ML estimates for materials that may not exist (not first-principles results).

Task: estimate the ML-r²SCAN result for Y₂Co₂Al (Cmmm).
Answer: elastic constant (C66) 53.4 GPa